According to ML-DFT (r2SCAN), Gd11InLa20O48 (space group F222, orthorhombic) has a predicted band gap of 3.78 eV.
At the ML-DFT (r2SCAN) level, Tb5Tl3 (space group I4/mcm, tetragonal) (remark: 4f levels left out) shows a predicted band gap of 0.00 eV.